Note: every value here is a machine-learned estimate of the named method's result; none was calculated or measured. Some random noise has been added.

Estimated hybrid DFT (HSE06) puts the binding energy (positive if they attract) (between neutral defects) for Sn on Si's site next to interstitial Ta in diamond cubic Si (Fd-3m) at about 0.6 eV.
As for a scandium–cadmium defect pair (Sc_{Si}–Cd_{Si}) in diamond cubic Si (Fd-3m, No. 227), the binding energy (positive if they attract) (between neutral defects) with estimated hybrid DFT (HSE06) comes out at 1.32 eV.
The estimated hybrid DFT (HSE06) result for the binding energy (positive if they attract) (between neutral defects) of an iron atom occupying a silicon lattice site neighboring a hafnium atom occupying a silicon lattice site in zinc blende GeSi (F-43m, an ordered alloy) is 0.66 eV.
This section concerns Cu on Si's site next to N on Si's site in zinc-blende SiGe (F-43m, an ordered alloy), whose Eb (> 0 is attractive) for neutral defects in estimated hybrid DFT (HSE06) is 0.9 eV.
In the case of the manganese-boron pair (Mn$_{\mathrm{Ge}}$–B$_{\mathrm{i}}$) in zinc-blende SiGe (an ordered alloy), the E$_{bind}$ (energy released on pairing) for neutral pair from neutral constituents from estimated hybrid DFT (HSE06) is 3.7 eV.
At the estimated hybrid DFT (HSE06) level, the total binding energy for a single TeCV defect in α-germanium (remark: all defects neutral) is 2.5 eV.
The binding energy (positive if they attract) (between neutral defects) obtained with estimated hybrid DFT (HSE06) for B on Si's site next to interstitial Zn in diamond cubic Si (Fd-3m) is 1.49 eV.
Within estimated hybrid DFT (HSE06), the total neutral-cluster binding energy for a vacancy whose nearest neighbours include one Zn and one In in diamond-cubic germanium comes to 2.1 eV.
The estimated hybrid DFT (HSE06) number for the complex binding energy (neutral defects, positive = bound) of Bi on Si's site next to Sb on Ge's site in zinc-blende SiGe (F-43m, an ordered alloy) is about 0.6 eV.
